Estimates, from a fitted model

compound | ML-estimated work function [eV]
LiYGe, 2.91
AlTe2, 4.97
Y0.8Nd0.2B5.7, 4.35
Au0.97Os0.03Sn4, 4.23
InSeBr, 5.12
NaSTl, 3.81
Gd0.4Ho0.6, 3.13
SiSbSe3, 5.34